{"formula": "NbRuZr2", "sg": "Fm-3m, no. 225", "xc": "ML-r2SCAN meta-GGA", "reflectivity (633 nm) [%]": 56.2}
{"formula": "Zr6Re", "sg": "I4/mmm, no. 139", "xc": "ML-r2SCAN meta-GGA", "reflectivity (633 nm) [%]": 55.3}
{"formula": "Ta2V6Bi4Pt3N5", "sg": "R-3m, no. 166", "xc": "ML-r2SCAN meta-GGA", "reflectivity (633 nm) [%]": 57.1}
{"formula": "YMg2Rh", "sg": "P4mm, no. 99", "xc": "ML-r2SCAN meta-GGA", "reflectivity (633 nm) [%]": 54.3}
{"formula": "MnAlGaC", "sg": "Amm2, no. 38", "xc": "ML-r2SCAN meta-GGA", "reflectivity (633 nm) [%]": 50.0}
{"formula": "Zn6InBi6", "sg": "Immm", "xc": "ML-r2SCAN meta-GGA", "reflectivity (633 nm) [%]": 72.4}
{"formula": "Y6Pd3Pt14Rh15", "sg": "Pmc21, no. 26", "xc": "ML-r2SCAN meta-GGA", "reflectivity (633 nm) [%]": 67.1}
{"formula": "NdLa", "sg": "Pm-3m", "xc": "ML-r2SCAN meta-GGA", "reflectivity (633 nm) [%]": 63.7}
{"formula": "LaAgIn", "sg": "P-6m2", "xc": "ML-r2SCAN meta-GGA", "reflectivity (633 nm) [%]": 57.1}
{"formula": "Sr5Pt2Zn5", "sg": "Imm2, no. 44", "xc": "ML-r2SCAN meta-GGA", "reflectivity (633 nm) [%]": 61.0}
{"formula": "Cu4V3Nb", "sg": "Pmm2", "xc": "ML-r2SCAN meta-GGA", "reflectivity (633 nm) [%]": 58.1}
{"formula": "Zr2Ti9Zn10Pd", "sg": "P-3", "xc": "ML-r2SCAN meta-GGA", "reflectivity (633 nm) [%]": 56.8}
{"formula": "Ba2MgNiBi6", "sg": "P-3m1, no. 164", "xc": "ML-r2SCAN meta-GGA", "reflectivity (633 nm) [%]": 58.3}
{"formula": "TaW2Pt2", "sg": "P4/mmm, no. 123", "xc": "ML-r2SCAN meta-GGA", "reflectivity (633 nm) [%]": 59.1}
{"formula": "ordered Sr0.25Ca0.75Pd", "sg": "P4/mmm, no. 123", "xc": "ML-r2SCAN meta-GGA", "reflectivity (633 nm) [%]": 71.7}
{"formula": "MoNi14Cu", "sg": "P4/mmm, no. 123", "xc": "ML-r2SCAN meta-GGA", "reflectivity (633 nm) [%]": 69.9}
{"formula": "V5Sc4Au", "sg": "P4/mmm, no. 123", "xc": "ML-r2SCAN meta-GGA", "reflectivity (633 nm) [%]": 49.7}
{"formula": "Au2Zn2Al", "sg": "Cmc21, no. 36", "xc": "ML-r2SCAN meta-GGA", "reflectivity (633 nm) [%]": 67.7}
{"formula": "YbCuFe2O8", "sg": "P2/c, no. 13", "xc": "ML-r2SCAN meta-GGA", "reflectivity (633 nm) [%]": 31.6}
{"formula": "Yb5(PO4)3", "sg": "P63/m, no. 176", "xc": "ML-r2SCAN meta-GGA", "reflectivity (633 nm) [%]": 10.5}
{"formula": "AgAlTe2", "sg": "R3m, no. 160", "xc": "ML-r2SCAN+rVV10", "reflectivity (633 nm) [%]": 26.8}
{"formula": "YPdGe3", "sg": "Cmmm", "xc": "ML-r2SCAN meta-GGA", "reflectivity (633 nm) [%]": 55.5}
{"formula": "CaMg4Ni2", "sg": "P42/mnm, no. 136", "xc": "ML-r2SCAN meta-GGA", "reflectivity (633 nm) [%]": 66.8}
{"formula": "HfNiMnTa", "sg": "P3m1, no. 156", "xc": "ML-r2SCAN meta-GGA", "reflectivity (633 nm) [%]": 55.3}
{"formula": "AlCu8PPd2W4", "sg": "Amm2", "xc": "ML-r2SCAN meta-GGA", "reflectivity (633 nm) [%]": 57.0}
{"formula": "YSi7Ni2Ir2Pt2", "sg": "P4/mmm, no. 123", "xc": "ML-r2SCAN meta-GGA", "reflectivity (633 nm) [%]": 45.6}
{"formula": "Sr2Pd6GaZn", "sg": "C2/m, no. 12", "xc": "ML-r2SCAN meta-GGA", "reflectivity (633 nm) [%]": 51.8}
{"formula": "Th4TiBi2Au2", "sg": "Imm2, no. 44", "xc": "ML-r2SCAN+rVV10", "reflectivity (633 nm) [%]": 53.1}
{"formula": "NdV2Ga4", "sg": "I4/mmm, no. 139", "xc": "ML-r2SCAN meta-GGA", "reflectivity (633 nm) [%]": 51.8}
{"formula": "BaAu6Rh", "sg": "R-3m, no. 166", "xc": "ML-r2SCAN meta-GGA", "reflectivity (633 nm) [%]": 57.6}
{"formula": "Ni2ZnGe", "sg": "P4/mmm, no. 123", "xc": "ML-r2SCAN meta-GGA", "reflectivity (633 nm) [%]": 52.6}
{"formula": "Ca2PdAg", "sg": "P21/m, no. 11", "xc": "ML-r2SCAN meta-GGA", "reflectivity (633 nm) [%]": 63.3}